Properties predicted by machine learning for known or invented materials (not calculations):

Q: What does ML-r2SCAN+rVV10 with HSE06 band edges give for a CsCl-type NdZn(100)/rhombohedral CaCO3(10-11) Schottky contact (remark: this method failed a lab check; 4f levels left out)?
A: The n-SBH is 1.6 eV.

Q: What does ML-r²SCAN give for PdHf7O16 in P1, No. 1?
A: The formation energy from the elements is -3.4 eV per atom.

Task: estimate the ML-r²SCAN result for amorphous HfO2 with a crystalline HfN overlayer (remark: a learned potential made the glass; this method failed a lab check).
Answer: effective gate work function φm,eff 3.5 eV

Task: estimate the ML-r²SCAN result for Ag2Hf4O9 in P1.
Answer: ε(0) 21

Task: estimate the ML-r2SCAN+U result for Mg2Mn3ZnGe6O18 in Cmm2.
Answer: formation energy from the elements -2.1 eV per atom

Task: estimate the ML-r2SCAN+D3 result for amorphous Ga0.16Ge0.05As0.08Te0.71 (remark: a learned potential made the glass).
Answer: ΔEf 0.0 eV per atom

Q: What does ML-r²SCAN give for amorphous Zr0.42H0.58 (density 1.760 g/cm³) (remark: a learned potential made the glass)?
A: The static relative permittivity is 15.

Q: What does ML-r²SCAN give for copper dissolved at low concentration in bcc molybdenum?
A: The dissolution energy from the elemental solute is 1.1 eV.

Task: estimate the ML-r2SCAN+rVV10 with HSE06 band edges result for Rh(001) on La2O3(0001) (A-type sesquioxide structure).
Answer: n-SBH 2.5 eV

Task: estimate the ML-r²SCAN result for MnPtCd in Imm2, No. 44.
Answer: plasma frequency ωp 4.7 eV

Task: estimate the ML-r²SCAN result for the (010) surface of Y9Si7 in C2/m.
Answer: E_surf 1.3 J/m^2

Task: estimate the ML-r2SCAN with HSE06 band edges result for ErSi/β-Ga2O3(100) (remark: this method failed a lab check; 4f levels left out).
Answer: n-SBH 0.0 eV

Task: estimate the ML-r²SCAN result for MnSc2ZrO6 in P213, No. 198.
Answer: estimated band gap 2.7 eV

Task: estimate the ML-r2SCAN+rVV10 with HSE06 band edges result for a layered antiperovskite Na4OI2(001)/orthorhombic P(010) stack.
Answer: VBO (Na4OI2 relative to P) -1.1 eV

Task: estimate the ML-r²SCAN result for Ba3GaCuN3 in Cm, No. 8.
Answer: room-temperature resistivity 79 uOhm cm

Q: What does ML-r2SCAN with HSE06's shift give for amorphous Zn0.62La0.38O1.19 (remark: a learned potential made the glass; this method failed a lab check)?
A: The estimated Tauc gap is 3.5 eV.